ML-r²SCAN+rVV10 predicts that rhombohedral Ga3Fe3SnSbTe6 (0001) in #166 has a surface energy of 0.2 J/m².

ML-DFT (r2SCAN) predicts that Mo3Si on amorphous Al2O3 with 2 O/nm² between them (remark: a learned potential made the glass; this method failed a lab check) has an effective work function of 4.3 eV.

ML-HSE06 + spin-orbit coupling gives In0.25Ga0.75As/Al0.8125Ga0.1875As0.3125P0.6875 on In0.25Al0.75As(001) (remark: this method failed a lab check) a hole barrier from the first layer into the second of 0.6 eV.

ML-DFT (r2SCAN) predicts that monoclinic CuInHfS3 in #11 (remark: without LO-TO splitting) has a highest zone-center phonon of 327 cm⁻¹.

ML-r²SCAN+rVV10 predicts that monoclinic C10H12N2O6SZn in #15 has an electron effective mass of 6 electron masses.

ML-HSE06 + spin-orbit coupling predicts that the In0.1875Al0.125Ga0.6875As0.375P0.625–In0.1875Ga0.8125As0.25P0.75 heterointerface, coherently strained to (001)-oriented InP (remark: this method failed a lab check) has a hole barrier from the first layer into the second of 0.0 eV.

ML-r²SCAN+rVV10 predicts that the orthorhombic perovskite-type LaScO3 (100)/Bi (0001) interface (remark: this method failed a lab check) has a work of separation of 0.4 J/m².

ML-r²SCAN+D3 gives amorphous Ge23Te39Se38 (remark: a learned potential made the glass) a predicted gap without tail states of 1.2 eV.

ML-HSE06 + spin-orbit coupling predicts that the Ge–Si0.3125Ge0.6875 heterointerface, coherently strained to (001)-oriented Si0.34375Ge0.65625 (remark: this method failed a lab check) has a hole barrier from the first layer into the second of 0.3 eV.

ML-DFT (r2SCAN) gives the interface between ZrGe and CdTe (001) an interface energy of 0.5 J/m².

ML-DFT (r2SCAN) predicts that the interface between Nb5Si3 and SiGe (001) has an interface energy of 1.5 J/m².

ML-r²SCAN+rVV10 predicts that monoclinic TiTeSe (001) in #11 has a surface energy of 0.2 J/m².